Machine-learning estimates

According to ML-HSE06, iron on the zinc site in orthorhombic BaZn2Si2O7 (space group Cmcm) (remark: further charges may be stable) has an E(+/0) - E_VBM of 2.7 eV.

According to ML-r2SCAN with HSE06 band edges, N on O's site in AgInW2O8 (space group P2/c) (in the growth that favours it most) (remark: further charges may be stable) has a ΔH_f (E_F = E_VBM + E_g/2) of 3.6 eV.

At the ML-r²SCAN level, the interface between crystalline Ti3Pt and a-HfO2, with 4.5 O/nm² at the interface (remark: a learned potential made the glass) shows a work per unit area to separate the interface without relaxation of 4.1 J/m^2.

According to ML-HSE06, a native oxygen interstitial in orthorhombic tantalum oxyphosphate (space group Pnma) (remark: further charges may be stable) has an E(+/0) - E_VBM of 1.7 eV.

According to ML-r2SCAN+rVV10, 1L bismuth oxybromide contacted by Td-WTe2 has an energy per unit area to separate the interface into unrelaxed slabs of 0.2 J/m^2.

At the ML-HSE06 level, monoclinic Pr14Sm2MgCu7Ir8O48 (space group C2/m) (remark: 4f levels left out) shows a predicted energy gap of 0.9 eV.

At the ML-r2SCAN+rVV10 level, bcc potassium(100) on a cubic lithium selenide (111) substrate, coincidence cell 2 (remark: this method failed a lab check) shows an ideal work of separation (W_sep) of 0.2 J/m^2.

According to ML-r2SCAN+rVV10 with HSE06 band edges, Pnma Co2Si(001) on P212121 BeO2H2(101) (remark: this method failed a lab check) has an n-SBH of 2.8 eV.